La₂RhGa₃ (No. 69) by ML-r²SCAN -> Poisson's ratio σ 0.361
Na2CuF4 (C2/m) by ML-r²SCAN shifted to the HSE06 gap -> absorption coefficient at 589 nm from direct transitions 0.0 per μm
C₂H₆CsN₄O₄P (No. 43) by ML-r²SCAN+rVV10 and r²SCAN -> maximum polar LO phonon wavenumber 3685 cm⁻¹
CaYAgTe3 (C2/m) by ML-r²SCAN+rVV10 and r²SCAN -> m* (hole polaron) 0.43 mₑ